| formula | method | remark | interfacial work of separation [J m-2] |
|---|---|---|---|
| Pt(111) on YTaO4(010) (M′-fergusonite structure) | ML-r2SCAN+rVV10 | this method failed a lab check | 0.7 |
| MnP-structured NiGe (111)/Ru (0001) interface | ML-r2SCAN+rVV10 | this method failed a lab check | 3.7 |
| MnP-structured PtSi (210)/In (101) interface | ML-r2SCAN+rVV10 | this method failed a lab check | 1.7 |
| V-terminated cubic perovskite-structured SrVO3 (001)/AgMg (110) interface | ML-r2SCAN+rVV10 | this method failed a lab check | 1.6 |
| C40-structured NbSi2 (0001)/V (110) interface | ML-r2SCAN+rVV10 | this method failed a lab check | 5.1 |
| berlinite-structured GaPO4 (01−12)/Sn (100) interface | ML-r2SCAN+rVV10 | this method failed a lab check | 0.5 |
| W(110) on Pt-ended PtCoO2(0001) (delafossite structure) | ML-r2SCAN+rVV10 | this method failed a lab check | 6.5 |
| TiN(001) on TiC(110) (rock salt structure) | ML-r2SCAN+rVV10 | this method failed a lab check | 3.1 |
| Si3N4 (10−10) (β-silicon nitride type)/Sn (100) interface | ML-r2SCAN+rVV10 | this method failed a lab check | 1.4 |
| rhombohedral trifluoride-structured AlF3 (01−12)/Al (001) interface | ML-r2SCAN+rVV10 | this method failed a lab check | 0.4 |
| Nb-terminated 211 MAX-structured Nb2AlC (0001)/Be (0001) interface | ML-r2SCAN+rVV10 | this method failed a lab check | 4.6 |
| rutile-structured SnO2 (100)/Ga (010) interface | ML-r2SCAN+rVV10 | this method failed a lab check | 1.6 |
| Hf-terminated aluminium diboride-structured HfB2 (0001)/Ni (111) interface | ML-r2SCAN+rVV10 | this method failed a lab check | 5.4 |
| Be(0001) on Sr2TiO4(001) (K2NiF4 structure) | ML-r2SCAN+rVV10 | this method failed a lab check | 0.9 |
| orthorhombic perovskite-structured CaSnO3 (001)/Pd (001) interface | ML-r2SCAN+rVV10 | this method failed a lab check | 1.6 |
| orthorhombic perovskite-structured NaTaO3 (120)/Ag (001) interface | ML-r2SCAN+rVV10 | this method failed a lab check | 0.5 |
| Au(001) on ZrN(001) (rock salt structure) | ML-r2SCAN+rVV10 | this method failed a lab check | 2.5 |
| Pb-terminated tetragonal perovskite-structured PbTiO3 (100)/Ga (010) interface | ML-r2SCAN+rVV10 | this method failed a lab check | 0.6 |
| C40-structured TaSi2 (11−21)/Al3Sc (111) interface | ML-r2SCAN+rVV10 | this method failed a lab check | 2.8 |
| Co(0001) on NbO(110) (niobium monoxide structure) | ML-r2SCAN+rVV10 | this method failed a lab check | 3.2 |
| zircon-structured YPO4 (100)/NiAl (110) interface | ML-r2SCAN+rVV10 | this method failed a lab check | 0.7 |
| anti-rutile-structured Ti2N (111)/Fe (110) interface | ML-r2SCAN+rVV10 | this method failed a lab check | 3.5 |
| Pt(001) on ZrSi(210) (FeB structure) | ML-r2SCAN+rVV10 | this method failed a lab check | 4.9 |
| ThH2-structured Pt2Si (112)/CuZn (110) interface | ML-r2SCAN+rVV10 | this method failed a lab check | 3.0 |
| rock salt-structured BaO (110)/TiAl (101) interface | ML-r2SCAN+rVV10 | this method failed a lab check | 1.7 |
| MnP-structured NiSi (011)/Ga (010) interface | ML-r2SCAN+rVV10 | this method failed a lab check | 2.2 |
| fluorite-structured PbF2 (111)/Ca (001) interface | ML-r2SCAN+rVV10 | this method failed a lab check | 2.0 |
| fluorite-structured PbF2 (110)/Re (0001) interface | ML-r2SCAN+rVV10 | this method failed a lab check | 0.8 |
| fluorite-structured BaF2 (110)/Ca (111) interface | ML-r2SCAN+rVV10 | this method failed a lab check | 0.6 |
| Ni(001) on Ta2C(01−12) (anti-CdI2 structure) | ML-r2SCAN+rVV10 | this method failed a lab check | 4.4 |
| fluorite-structured CaF2 (110)/Cd (0001) interface | ML-r2SCAN+rVV10 | this method failed a lab check | 0.4 |
| B-type pentoxide-structured Nb2O5 (111)/Tl (0001) interface | ML-r2SCAN+rVV10 | this method failed a lab check | 0.5 |